Surrogate-model predictions

Crystal, Symmetry, Case, Functional, Result
4H-SiC, P63mc, Be on Si's site next to In on C's site, estimated HSE06, binding energy for E_F pinned at the valence band's top 3.42 eV
monoclinic HfO2, P21/c, Cu-on-Hf substitution adjacent to a vacancy on the Hf sublattice, ML-predicted HSE06, binding energy in the neutral charge state 1.24 eV
θ-Al2O3, -, complex of one Re atom in place of a host Al atom and Nb substituting for Al at nearest-neighbour separation, ML-HSE06, energy gain upon Nb_Al(+2) + Re_Al(+1) → Nb_Al–Re_Al(+3) -0.84 eV
β-Ga2O3, C2/m, Y on the Ga site beside F on the O site, ML-estimated HSE06, E_B (neutral) 0.16 eV
α-quartz SiO2, P3221, I_O-F_i complex, ML-estimated HSE06, equilibrium binding energy at mid-gap 2.11 eV
silicon, -, Pt_Si-Co_i pair, estimated HSE06, binding energy (positive if they attract) (Pt_Si(-1) + Co_i(0) → Pt_Si–Co_i(-1)) 1.22 eV
zinc-blende GaAs, F-43m, Ca occupying one Ga site and C at a site normally held by As side by side, surrogate HSE06, binding energy of the complex formed via C_As(-1) + Ca_Ga(-1) → C_As–Ca_Ga(-2) -0.04 eV